lanthanum copper selenide (LaCuSe$_2$) (space group P2$_1$/c, monoclinic), Zn$_{La}$
functional: ML-DD-RSH-CAM
remark: further charges may be stable
(+/0) defect level above the top of the valence band: 0.14 eV

V$_9$Fe$_3$Cd$_4$ intermetallic (space group P$\bar{4}$3m, cubic)
functional: ML-DFT (r2SCAN)
bulk modulus: 110 GPa

silver mercury bromide (AgHgBr$_3$) (space group Cm, monoclinic)
functional: ML-r2SCAN+rVV10
heat of formation: -0.45 eV atom⁻¹

P63/mmc Ti(10-10) on Pnnm PtGe2(101)
functional: ML-r2SCAN+rVV10
remark: this method failed a lab check
work per unit area to separate the interface into two free surfaces: 4.13 J/m²

C$_{22}$H$_{19}$TiOSe (space group P1, triclinic)
functional: ML-r2SCAN+rVV10
effective mass of electrons: 10.4 m0

yttrium palladium antimonide (YPdSb) (space group F$\bar{4}$3m, cubic)
functional: ML-DFT (r2SCAN)
low-frequency dielectric constant: 18.7

a-Co$_{83}$Ta$_5$B$_{12}$ (at.%)
functional: ML-DFT (r2SCAN)
remark: a learned potential made the glass
density (d): 9.34 g cm⁻³

BaAl3Au2 (space group Cmmm), (131) surface
functional: ML-DFT (r2SCAN)
E$_{vac}$ − E$_F$: 3.51 eV

Sr$_4$MnAlRu$_2$O$_{12}$ (space group Fm$\bar{3}$m, cubic)
functional: ML-DFT (r2SCAN)
bulk modulus: 183 GPa

Y$_2$Se$_2$S (space group R$\bar{3}$m, rhombohedral)
functional: ML-r2SCAN+rVV10
effective mass of electrons: 0.59 m0

TiPdPtO6 (space group R3)
functional: ML-DFT (r2SCAN)
low-frequency dielectric constant: 27.9

Cd12Ni8Hg5F50 (space group R-3m)
functional: ML-hybrid DFT (HSE06)
electronic contribution to the dielectric constant: 2.61